A fitted model's guesses (not simulated directly).

Within ML-r2SCAN, HoWS4F (P21/c) (at 300 K) is found to have an isotope-pure lattice thermal conductivity (LTC) of 2.1 W m-1 K-1.
Within ML-r2SCAN, Ga3AsTe2Se (Cc) (at 300 K) is found to have an isotope-pure lattice thermal conductivity (LTC) of 6 W m-1 K-1.